Estimated by a model fitted to DFT

estimated HSE06 gives the Hf self-interstitial paired with W replacing Hf in orthorhombic HfO2 (Pca2_1, #29) a pairing energy (> 0 is attractive) for (W_Hf–Hf_i)^{0} formed from W_Hf^{0} + Hf_i^{0} of 2.13 eV.
estimated HSE06 gives interstitial vanadium paired with Sb replacing Al in wurtzite AlN (P6_3mc, #186) (remark: shallow levels aren't counted) a charge-state transition level (0/−) referenced to the VBM of 4.78 eV.
ML-HSE06 gives K replacing Si paired with F replacing O in quartz (O2Si) (P3_221, #154) (remark: shallow levels aren't counted) a charge-state transition level (2−/4−) referenced to the VBM of 7.59 eV.
ML-HSE06 predicts that interstitial Li paired with B replacing In in cubic In2O3 has a pairing energy (> 0 is attractive) for (B_In–Li_i)^{2+} formed from B_In^{+} + Li_i^{+} of 0.34 eV.
surrogate HSE06 gives Bi on Si's site next to interstitial Li in 3C-SiC (F-43m) a pairing energy (> 0 is attractive) for neutral defects of -0.36 eV.
ML-predicted r2SCAN gives Pd interstitial migration in tetragonal O2Ti (I4_1/amd, #141) (anatase, neutral) a migration barrier of 0.92 eV.
surrogate HSE06 predicts that interstitial F paired with Zr replacing Ga in β-Ga2O3 (remark: shallow levels aren't counted) has a charge-state transition level (+/0) referenced to the VBM of 0.83 eV.
ML-estimated r2SCAN gives Br interstitial migration in cubic AsGa (F-43m, #216) (zinc-blende, +3 charge state) a migration barrier of 1.54 eV.
surrogate HSE06 predicts that interstitial Fe paired with a Se vacancy in 2H-Se2W (P6_3/mmc, #194) has a pairing energy (> 0 is attractive) for (V_Se–Fe_i)^{2+} formed from V_Se^{0} + Fe_i^{2+} of 0.91 eV.
surrogate HSE06 gives Li replacing Zn paired with B replacing Zn in zincite (OZn) a pairing energy (> 0 is attractive) for neutral defects of 3.03 eV.
surrogate HSE06 gives Re replacing Zr paired with Ge replacing Zr in monoclinic ordered Hf0.5Zr0.5O2 (Pc, #7) (modeled as an ordered alloy) a pairing energy (> 0 is attractive) for Fermi level at the host's own trapped hole's level of 0.1 eV.
ML-predicted HSE06 gives Y on Al's site next to interstitial N in α-Al2O3 (R-3c) (remark: shallow levels aren't counted) a charge-state transition level (3+/2+) under the CBM of 7.75 eV.
ML-r2SCAN predicts that Nb interstitial migration in cubic Ge (Fd-3m, #227) (diamond-cubic, +2 charge state) has a migration barrier of 1.45 eV.
ML-predicted HSE06 gives interstitial Ni paired with C replacing La in hexagonal La2O3 (P-3m1, #164) (remark: shallow levels aren't counted) a charge-state transition level (+/3−) referenced to the VBM of 3.85 eV.
surrogate HSE06 gives interstitial Cu paired with Bi at a substitutional site in diamond (C) a pairing energy (> 0 is attractive) for (Bi_C–Cu_i)^{0} formed from Bi_C^{0} + Cu_i^{0} of 2.06 eV.
ML-HSE06 predicts that Si replacing Zr paired with Ge replacing Zr in monoclinic O2Zr (P2_1/c, #14) (remark: shallow levels aren't counted) has a charge-state transition level (2−/3−) referenced to the VBM of 5.18 eV.
ML-estimated HSE06 predicts that Sr replacing Ge paired with N replacing O in tetragonal GeO2 (remark: shallow levels aren't counted) has a charge-state transition level (+/0) referenced to the VBM of 1.56 eV.
surrogate HSE06 gives Hf replacing Sn paired with Ga replacing Sn in rutile O2Sn (P4_2/mnm, #136) a pairing energy (> 0 is attractive) for (Ga_Sn–Hf_Sn)^{0} formed from Ga_Sn^{0} + Hf_Sn^{0} of 0.26 eV.
ML-estimated HSE06 gives C on O's site next to N on O's site in cubic Sc2O3 (Ia-3) a pairing energy (> 0 is attractive) for Fermi energy at mid-gap of 3.3 eV.
ML-HSE06 gives Zn replacing W paired with Mo replacing W in tungstenite (S2W) (P6_3/mmc, #194) a pairing energy (> 0 is attractive) for (Mo_W–Zn_W)^{-} formed from Mo_W^{0} + Zn_W^{-} of 0.01 eV.
ML-estimated r2SCAN gives Mo interstitial migration in rhombohedral AlLaO3 (R-3c, #167) (rhombohedral, +1 charge state) a migration barrier of 1.85 eV.
ML-HSE06 predicts that interstitial Fe paired with interstitial Be in Si-I has a pairing energy (> 0 is attractive) for (Be_i–Fe_i)^{2+} formed from Be_i^{+} + Fe_i^{+} of 0.3 eV.
ML-HSE06 gives Sn on In's site next to Zr on In's site in zinc-blende InP (F-43m) a pairing energy (> 0 is attractive) for neutral defects of -0.28 eV.
surrogate HSE06 predicts that Y replacing Ga paired with P replacing N in hexagonal GaN has a pairing energy (> 0 is attractive) for (P_N–Y_Ga)^{4+} formed from P_N^{+} + Y_Ga^{0} + 3 h⁺ of 0.2 eV.
ML-predicted HSE06 predicts that interstitial F paired with Cu replacing Mo in 2H-MoS2 (P6_3/mmc, #194) has a pairing energy (> 0 is attractive) for neutral defects of 0.51 eV.
ML-predicted HSE06 predicts that Li replacing Si paired with B replacing Si in β-N4Si3 (remark: shallow levels aren't counted) has a charge-state transition level (+/0) under the CBM of 5.46 eV.